Estimates, from a fitted model

# ML-estimated volume per atom V₀ [Å³]; ML-estimated melting point T_m [kelvin]; ML-estimated bulk modulus K [GPa]; ML-estimated enthalpy of formation [eV per atom]; ML-estimated Debye temperature [K]
Rb2TaNaSe4 (Fddd) is 33.7 994 15 -1.24 127
Ti0.96In0.04Ni2Sn intermetallic is 14.20 1705 150 -0.47 288
SrLiAsC2O6 is 12.62 981 49 -1.96 361
CoCu intermetallic is 11.46 1378 150 0.07 386
Ba3In6Ge2O16 is 14.68 1821 110 -2.23 355
Si2O is 16.45 1329 66 -1.06 527
iron platinum nitride Fe3PtN is 11.67 1478 200 -0.19 325
AuH3NBr3 is 19.09 397 12 -0.24 134
Ba2As2H10CCl2O11 is 12.47 708 28 -1.51 279
Cs2PS5O is 29.6 682 12 -1.06 150
BiMo3H24C24Se6 is 12.39 583 13 0.08 211
cesium thallium platinum bromide Cs1.8Tl0.2PtBr6 is 33.5 789 12 -1.16 111
Tb2Ge4SO14 is 13.07 1516 110 -2.38 418
Ag4Co3P4H18O24 is 9.82 683 44 -1.37 334
YSrSb2O7 is 13.34 1870 140 -2.55 484
Zn2Bi3H8C6ClO6 is 13.28 682 26 -0.62 227
barium boride BaB4 is 12.52 2659 120 -0.39 682
K3Tc2Cl7.84S0.16 is 27.7 666 14 -1.50 173
AsSeOF9 is 14.84 264 10 -1.81 181
Cs2HgAs4S8 is 27.7 718 19 -0.51 162
Tl2SBr6 is 30.8 629 19 -0.49 121
CsLiWO4 is 19.17 1064 22 -2.38 202
YCu0.5Au0.5Mo2O8 is 13.53 1323 100 -2.19 342
terbium iron fluoride Tb3Fe3F2 is 17.38 1495 80 -1.38 281
chromium cadmium fluoride CrCdF4 is 13.25 1152 80 -2.63 332
InH12Ru2I6C6O12 is 16.48 546 12 -0.78 183
B2Te4SeO14 (P-1) is 13.67 906 38 -1.42 282
NaC8I3N6 is 21.2 484 11 0.40 165
Fe2Ge4O14Sr3 is 13.73 1561 100 -2.33 411
Rb5SiP3 is 32.6 975 20 -0.56 167
Si12Te7Pd17 is 17.45 1158 100 -0.49 229
HfAs2H11C3NO9 is 10.57 577 19 -1.04 269